Output of a DFT surrogate for known or invented materials (not first-principles results)

ML-r2SCAN+rVV10 gives a ScSb(100)/CaAg(001) stack (remark: this method failed a lab check) an interfacial work of separation of 1.25 J m-2.

ML-r2SCAN+rVV10 gives a Ti2N(110)/Ti9Se2(100) stack (remark: this method failed a lab check) an interfacial work of separation of 3.78 J m-2.

ML-r2SCAN+rVV10 predicts that P-3m1 La2O3(0001) on R-3m NaYS2(0001) (remark: this method failed a lab check) has an interfacial work of separation of 0.53 J m-2.

ML-r2SCAN+rVV10 gives P-3m1 CaMg2As2(0001) on P63mc GaN(10-10) (remark: this method failed a lab check) an interfacial work of separation of 1.48 J m-2.

ML-r2SCAN+rVV10 predicts that a LiF(100)/Ba2In2O5(100) stack (remark: this method failed a lab check) has an interfacial work of separation of 0.58 J m-2.

ML-r2SCAN+rVV10 gives a Ba3W2O9(01-12)/CuAlS2(110) stack (remark: this method failed a lab check) an interfacial work of separation of 0.83 J m-2.

ML-r2SCAN+rVV10 predicts that a Co2Si(101)/BeSe(110) stack (remark: this method failed a lab check) has an interfacial work of separation of 1.46 J m-2.

ML-r2SCAN+rVV10 predicts that a CrB(111)/Pt2Si3(0001) stack (remark: this method failed a lab check) has an interfacial work of separation of 3.00 J m-2.